Approximate values: calculated results with some random noise added.

Approximate HSE06 + spin-orbit coupling puts the electron barrier from the first layer into the second for Al0.3125Ga0.6875N/In0.1875Al0.6875Ga0.125N on ZnO(0001) at 0.12 eV.
With exchange and correlation described by approximate HSE06 + spin-orbit coupling, the electron barrier from the first layer into the second for the GaAs/In0.1875Al0.8125As0.625P0.375 heterojunction on a (001) GaAs substrate is about 0.16 eV.
Note on the InP/In0.375Al0.3125Ga0.3125As heterojunction on a (001) InP substrate: electron barrier from the first layer into the second with approximate HSE06 + spin-orbit coupling is 0.2 eV.
Approximate HSE06 + spin-orbit coupling predicts the electron barrier from the first layer into the second for the ZnSe0.6875S0.3125/ZnSe0.125S0.875 heterojunction on a (001) ZnS0.3125Se0.6875 substrate to be about 0.5 eV.
Approximate HSE06 + spin-orbit coupling | the Ga0.25Al0.75As/In0.625Al0.375As0.375P0.625 heterojunction on a (001) GaAs substrate | electron barrier from the first layer into the second | 0.11 eV
When the In0.5625Al0.3125Ga0.125As/Al0.3125In0.6875As heterojunction on a (110) In0.6875Al0.3125As substrate is treated with approximate HSE06 + spin-orbit coupling, the electron barrier from the first layer into the second is about -0.09 eV.
Applied to the Zn0.0625Cd0.9375S0.0625Se0.9375/Ga0.8125In0.1875Sb heterojunction on a (110) AlSb substrate (remark: this method failed a lab check: barrier for electrons), approximate HSE06 + spin-orbit coupling gives the electron barrier from the first layer into the second as about 0.5 eV.
